Surrogate-model predictions

Within estimated r2SCAN+rVV10, the stannite Cu2CdGeTe4(110)/rhombohedral KDyS2(10-14) interface is found to have a work of interfacial separation of 0.51 J m⁻². the trigonal Ag2BaS2(10-11)/orthorhombic P(010) interface was studied in estimated r2SCAN+rVV10, where its work of interfacial separation equals 0.46 J m⁻². Within estimated r2SCAN+rVV10, the C15 NdPt2(111)/rhombohedral PtTe(0001) interface is found to have a work of interfacial separation of 1.84 J m⁻². Within estimated r2SCAN+rVV10, I4/mmm Pt2Si(101) on Pmmn Cu3Al(021) is found to have a work of interfacial separation of 2.75 J m⁻². the orthorhombic RuB2(110)/orthorhombic P(010) interface was studied in estimated r2SCAN+rVV10 (remark: this method failed a lab check: work of separation), where its work of interfacial separation equals 1.29 J m⁻². Within estimated r2SCAN+rVV10, Pm-3m BaMoO3(110) on Pm-3m FeRh(110) is found to have a work of interfacial separation of 1.96 J m⁻². Within estimated r2SCAN+rVV10, the orthorhombic FeB(110)/monoclinic Nb6C5(11-1) interface is found to have a work of interfacial separation of 3.62 J m⁻². Within estimated r2SCAN+rVV10, the monoclinic Hf2Te(100)/hexagonal Hf(10-11) interface is found to have a work of interfacial separation of 2.73 J m⁻². the cubic RuAl(110)/orthorhombic MoO3(100) interface was studied in estimated r2SCAN+rVV10 (remark: this method failed a lab check: work of separation), where its work of interfacial separation equals 1.51 J m⁻². Within estimated r2SCAN+rVV10, Fd-3m YIr2(100) on Cmce Ta3I7(001) (remark: this method failed a lab check: work of separation) is found to have a work of interfacial separation of 0.95 J m⁻². the interface between Fe(110) and LaGaO3(120) (orthorhombic perovskite structure) was studied in estimated r2SCAN+rVV10 (remark: this method failed a lab check: a work of adhesion's change between two substrates), where its work of separation (WoS) equals 1.65 J m⁻². the rhombohedral As(0001)/β′-NbRu(111) interface was studied in estimated r2SCAN+rVV10, where its work of interfacial separation equals 2.52 J m⁻². Within estimated r2SCAN+rVV10, the monoclinic Pt3Si(110)/monoclinic Ni5Ge3(100) interface is found to have a work of interfacial separation of 3.34 J m⁻². the monoclinic GeS2(001)/orthorhombic Ba2ZnSb2(110) interface was studied in estimated r2SCAN+rVV10, where its work of interfacial separation equals 0.52 J m⁻². the orthorhombic Pt2Ge3(100)/zircon-type ZrSiO4(100) interface was studied in estimated r2SCAN+rVV10 (remark: this method failed a lab check: work of separation), where its work of interfacial separation equals 0.97 J m⁻². the interface between Rh(001) and Sn-ended Ti2SnC(0001) (211 MAX structure) was studied in estimated r2SCAN+rVV10 (remark: this method has passed no lab check, and failed one on pairs that react), where its work of separation (WoS) equals 4.31 J m⁻².